Machine-learning estimates, not calculations

Calculations on Sr₂ZnN₂ (001) covered by magnesium indium sulfide (100) with surrogate r2SCAN+rVV10 yield an interfacial work of separation of 0.75 J m⁻².

Calculations on Nb₃Au (111) covered by tantalum ditelluride (20-1) with surrogate r2SCAN+rVV10 yield an interfacial work of separation of 2.26 J m⁻².

With surrogate r2SCAN+rVV10, we obtain for Nb₄O₅ (100) covered by V₃Ge (110) an interfacial work of separation of 4.44 J m⁻².

Calculations on NdCd (111) covered by tantalum hemicarbide (01-11) with surrogate r2SCAN+rVV10 yield an interfacial work of separation of 2.58 J m⁻².

With surrogate r2SCAN+rVV10, we obtain for nickel (100) covered by silver (111) an interfacial work of separation of 3.13 J m⁻².

Calculations on HgIn (01-12) covered by chrome carbide (001) with surrogate r2SCAN+rVV10 yield an interfacial work of separation of 2.46 J m⁻².

With surrogate r2SCAN+rVV10, we obtain for Ba₂ZnAs₂ (110) covered by Cr₃C (001) (remark: this method failed a lab check: work of separation) an interfacial work of separation of 1.57 J m⁻².

Calculations on cesium (100) covered by titanium diboride (10-12) with surrogate r2SCAN+rVV10 yield an interfacial work of separation of 1.21 J m⁻².

Calculations on Fm-3m HgF2(100) on P21/c Ca3WO6(001) with surrogate r2SCAN+rVV10 yield an interfacial work of separation of 2.22 J m⁻².

With surrogate r2SCAN+rVV10, we obtain for aluminum phosphide (110) covered by LaRu₂ (111) (remark: this method failed a lab check: work of separation) an interfacial work of separation of 1.81 J m⁻².

With surrogate r2SCAN+rVV10, we obtain for C2/m Ta2Te3(20-1) on Pmmn Cu3Al(100) an interfacial work of separation of 0.82 J m⁻².

With surrogate r2SCAN+rVV10, we obtain for SrSn (111) covered by protactinium (110) an interfacial work of separation of 1.79 J m⁻².

With surrogate r2SCAN+rVV10, we obtain for cesium auride (100) covered by LaMg₂ (100) (remark: this method failed a lab check: work of separation) an interfacial work of separation of 1.39 J m⁻².

Calculations on sodium sulfide (110) covered by iridium (111) with surrogate r2SCAN+rVV10 (remark: this method failed a lab check: work of separation) yield an interfacial work of separation of 1.31 J m⁻².

Calculations on Nb₃Te (100) covered by AuZn (111) with surrogate r2SCAN+rVV10 yield an interfacial work of separation of 3.06 J m⁻².

With surrogate r2SCAN+rVV10, we obtain for lanthanum gallate (110) covered by molybdenum phosphide (0001) (remark: this method failed a lab check: work of separation) an interfacial work of separation of 1.9 J m⁻².

Calculations on bismuth dioxide (100) covered by PtSb (10-10) with surrogate r2SCAN+rVV10 (remark: this method failed a lab check: work of separation) yield an interfacial work of separation of 0.89 J m⁻².

With surrogate r2SCAN+rVV10, we obtain for zinc indium selenide (100) covered by VFeSb (100) an interfacial work of separation of 1.7 J m⁻².

With surrogate r2SCAN+rVV10, we obtain for Nb₃Si₂ (110) covered by pentamolybdenum trisilicide (101) an interfacial work of separation of 5.09 J m⁻².

Calculations on Pnma SrCaSi(100) on Pnma Sn2S3(001) with surrogate r2SCAN+rVV10 yield an interfacial work of separation of 1.86 J m⁻².

With surrogate r2SCAN+rVV10, we obtain for dicopper tin trisulfide (010) covered by cesium hexachloroplumbate(IV) (110) an interfacial work of separation of 0.47 J m⁻².

Calculations on calcium (100) covered by NiMnSb (100) with surrogate r2SCAN+rVV10 yield an interfacial work of separation of 2.35 J m⁻².

With surrogate r2SCAN+rVV10, we obtain for c-BN (110) covered by Ta₂AlC (0001) (remark: this method failed a lab check: work of separation) an interfacial work of separation of 3.44 J m⁻².

With surrogate r2SCAN+rVV10, we obtain for Pm-3m ScRh3(110) on P63/mmc Ti2GaN(0001) an interfacial work of separation of 5.33 J m⁻².

With surrogate r2SCAN+rVV10, we obtain for P63/mmc BN(0001) on F-43m ZrCoBi(110) an interfacial work of separation of 0.41 J m⁻².

Calculations on Fm-3m PtIn2(110) on Fm-3m InTe(100) with surrogate r2SCAN+rVV10 yield an interfacial work of separation of 0.98 J m⁻².

With surrogate r2SCAN+rVV10, we obtain for I4/mcm Mo5Si3(100) on I41/amd LuVO4(110) (remark: this method failed a lab check: work of separation) an interfacial work of separation of 1.13 J m⁻².

Calculations on cubic tantalum nitride (100) covered by indium (001) with surrogate r2SCAN+rVV10 yield an interfacial work of separation of 1.14 J m⁻².

Calculations on indium phosphate (010) covered by strontium nitride bromide (0001) with surrogate r2SCAN+rVV10 yield an interfacial work of separation of 1.13 J m⁻².

With surrogate r2SCAN+rVV10, we obtain for neodymium diselenide (100) covered by diplatinum silicide (100) (remark: this method failed a lab check: work of separation) an interfacial work of separation of 1.2 J m⁻².

Calculations on Fd-3m Bi2Ir2O7(110) on P6/mmm YSi2(10-10) with surrogate r2SCAN+rVV10 yield an interfacial work of separation of 3.06 J m⁻².

With surrogate r2SCAN+rVV10, we obtain for copper (111) covered by NdZn (100) an interfacial work of separation of 2.56 J m⁻².